Surrogate-model predictions.

We ran ML-r²SCAN+U shifted to the HSE06 gap on InMnNpO6 in #163 and found that its predicted absorption onset energy minus bandgap is 0.107 eV.